compound, space group, functional, result
orthorhombic NiAgBi2, "P21212, No. 18", ML-r2SCAN meta-GGA, formation energy 0.07 eV/atom
monoclinic Pd8GaGe2, "C2/m, No. 12", ML-r2SCAN meta-GGA, estimated band gap 0.00 eV
monoclinic FrGeHF5, "P21, No. 4", ML-r2SCAN meta-GGA, electron effective mass 1.40 m_e
triclinic LiLa2SbS5(010) slab, "P-1, No. 2", ML-r2SCAN meta-GGA, surface energy 0.43 J/m2